Throughout this document, values are a machine-learned model's estimates of what the named functional would produce, not calculations or measurements. Some random noise has been added.

Note on interstitial Mo next to interstitial Nb in diamond-cubic Ge (Fd-3m): binding energy of the complex for neutral defects (positive = bound) with ML-predicted HSE is about 2.0 eV.
The work of separation obtained with ML-predicted r²SCAN for the Au (111)/YOF (0001) (rhombohedral oxyfluoride type) interface after the addition of 6.0 Zr atoms per square nanometre (remark: not checked against measurements) is about 0.2 J/m2.
We report the ML-predicted r²SCAN dopant segregation energy for the B_Ge substitutional defect at the interface between Pd2Si and Ge (111) (remark: an idealized interface) as -0.4 eV.
ML-predicted HSE | a single Al2Ga2V defect in diamond cubic Si (Fd-3m) (remark: all defects neutral) | total binding energy | about 5.1 eV
For an interface between CoSi and Ge (001) containing Se occupying one Ge site (remark: an idealized interface), the segregation energy (minimum dopant energy over interface sites minus its energy within the semiconductor) expected from ML-predicted r²SCAN is -1.8 eV.
The predicted relaxed work of separation (cost per unit area of detaching the film, with the impurity on the more favourable face) for Au (111) in contact with TaSi2 (10-11) (C40 type) across an interface containing an amount of Mn equivalent to 1/3 ML (remark: this method has passed no lab check, and failed one on pairs that react), using ML-predicted r²SCAN+rVV10, is 3.01 J/m2.
The ML-predicted HSE binding energy (energy released when two neutral defects form a neutral pair) for Nb substituting for Mo immediately neighbouring Ge on the Mo sublattice in monolayer MoSe2 is 0.68 eV.
Evaluating the pairing energy for neutral defects (> 0 is attractive) for the Mo interstitial paired with Cu on a lattice site in diamond-cubic germanium (Fd-3m) with ML-predicted HSE gives 1.9 eV.
With ML-predicted HSE, the pairing energy (positive means attraction) for neutral defects for the vacancy-lanthanum pair (Vac_O–La_Zr) in zircon (ZrSiO4) is 4.94 eV.
In the ML-predicted r²SCAN description of Pt (111) in contact with MgAl2O4 (001) (spinel type) across an interface containing 1.50 ML of B (remark: not checked against measurements), the relaxed separation work (lower of the values for leaving the impurity on the film or on the substrate) is 0.3 J/m2.
Method: ML-predicted HSE; property: complex binding energy (positive means attraction) for neutral pair from neutral constituents; structure: C on the Te site adjacent to Mn at an interstitial site (C_Te–Mn_i) in cubic cadmium telluride; value: 3.8 eV.
As for the Os (0001)/B-terminated NbB2 (0001) (aluminium diboride type) boundary decorated with 3/4 ML of H (remark: this method has passed no lab check, and failed one on pairs that react), the relaxed interfacial work of separation with ML-predicted r²SCAN+rVV10 comes out at 1.4 J/m2.
Going by ML-predicted HSE, the binding energy of the complex (positive means attraction) for neutral pair from neutral constituents for a Ti vacancy paired with a Pt atom occupying a Ti lattice site in antiferrodistortive SrTiO3 should be about 0.4 eV.
Result for B on the Si sublattice where AuCu3 meets Si (001) (remark: an idealized interface), ML-predicted r²SCAN level, segregation energy (best interface site versus semiconductor bulk, negative values favour pile-up): -0.68 eV.
